Sc2Pt3Cu2 in C2/m, no. 12
functional: ML-r²SCAN
estimated Eg: 0.00 eV

Li2CrF6 in P2_1/c, no. 14
functional: ML-r²SCAN+U
effective mass of a hole (m*h): 13.0 m_0

monolayer PtS2 on an Al(100) electrode
functional: ML-r²SCAN+rVV10 with HSE06 band edges
remark: this method failed a lab check
n-type Schottky barrier: 1.09 eV

Na2PdSeO6 in P-3m1, no. 164
functional: ML-r²SCAN
effective mass of a hole (m*h): 5.2 m_0